Within ML-DFT-r2SCAN, a FeB4/InGaAs2(110) Schottky contact is found to have an interface energy of 1.76 J/m².